NiBi$_{2}$ (I4/mmm) by ML-r²SCAN → interband contribution to ε$_{2}$ at 1.5 eV 29.6
ZrNiRhPd (Pmmm) by ML-r²SCAN → interband contribution to ε$_{2}$ at 1.5 eV 19.3
Hg2Ag (I4/mcm) by ML-r²SCAN → interband contribution to ε$_{2}$ at 1.5 eV 18.6
Mg$_{3}$Ga$_{2}$CuNi$_{2}$Pt$_{3}$ (Pmm2) by ML-r²SCAN → interband contribution to ε$_{2}$ at 1.5 eV 20.7
Sr$_{2}$Pt$_{6}$GeB (R$\bar{3}$m) by ML-r²SCAN → interband contribution to ε$_{2}$ at 1.5 eV 24.9
Cu$_{12}$V$_{3}$Ge (P4/mmm) by ML-r²SCAN → interband contribution to ε$_{2}$ at 1.5 eV 32.4
Ta$_{3}$Mo$_{2}$Rh (P4/mmm) by ML-r²SCAN → interband contribution to ε$_{2}$ at 1.5 eV 40.5
Zr$_{8}$Ni$_{9}$AsAu$_{3}$ (P4/mmm) by ML-r²SCAN → interband contribution to ε$_{2}$ at 1.5 eV 20.7
Ir6Cu5Au (Immm) by ML-r²SCAN → interband contribution to ε$_{2}$ at 1.5 eV 38.3
Sr7LaZn6Sn2 (C2/m) by ML-r²SCAN → interband contribution to ε$_{2}$ at 1.5 eV 19.8
Y$_{6}$Sn$_{3}$Se$_{2}$S (C2/m) by ML-r2SCAN+rVV10 → interband contribution to ε$_{2}$ at 1.5 eV 13.0
HfMn$_{3}$Cu$_{17}$Pd$_{5}$ (P6$_{3}$/mcm) by ML-r²SCAN → interband contribution to ε$_{2}$ at 1.5 eV 24.3